To the reader: each result here is what a machine-learned model estimates the named functional would give, not a calculation or measurement. Some random noise has been added.

The short answer is that the ML-predicted HSE06 hybrid DFT pairing energy for neutral pair from neutral constituents (positive if bound) for a defect pair of vanadium incorporated on the silicon sublattice and an interstitial cobalt atom in zincblende Si0.5Ge0.5 (F-43m, atomically ordered alloy) is about 1.3 eV.
The ML-predicted HSE06 hybrid DFT prediction for the binding energy (positive if they attract) (between neutral defects) of the Li-H pair (Li_{i}–H_{i}) in CdTe (cadmium telluride) is 0.6 eV.
The entry for Ca on Si's site next to La on Si's site in diamond cubic Si (Fd-3m) records the ML-predicted HSE06 hybrid DFT pair binding energy (neutral defects, energy released on pairing) as 2.3 eV.
Applied to the Tm (hcp)/SiGe(100) interface with an interstitial copper atom (remark: an idealized interface), ML-predicted r2SCAN meta-GGA gives the solute segregation energy (energy with the dopant at its preferred interface site less that with it in the semiconductor) as -2.36 eV.
The ML-predicted HSE06 hybrid DFT result for the binding energy (neutral pair from neutral constituents, positive = bound) of the In_{W}-Cl_{i} associate in 2H-Se2W is 0.5 eV.
For a system consisting of B on Ge's site next to interstitial Au in diamond-cubic Ge (Fd-3m), the ML-predicted HSE06 hybrid DFT binding energy for neutral defects (positive means attraction) is about 0.71 eV.
Density functional theory with ML-predicted r2SCAN meta-GGA puts the interfacial dopant segregation energy for the NbIr/Si(100) heterointerface hosting the Te_Si substitutional defect (remark: an idealized interface) at -2.18 eV.
Q: What is the ML-predicted HSE06 hybrid DFT cluster binding energy (isolated neutral vacancy and dopants minus the neutral cluster) for a vacancy decorated with one Te and one Zn on adjacent substitutional sites in diamond-cubic germanium (Fd-3m)? A: 3.4 eV.
In this work, the association energy for neutral pair from neutral constituents (energy cost of separating the pair) for the La_Mg–Te_O complex in MgO (magnesium oxide) at the ML-predicted HSE06 hybrid DFT level is -0.7 eV.
The ML-predicted HSE06 hybrid DFT number for the complex binding energy (neutral defects, positive means attraction) of the complex formed by a B dopant on a Ge site and a Cr interstitial defect (B_Ge–Cr_i) in zinc blende Si0.5Ge0.5 (an ordered alloy) is 1.2 eV.
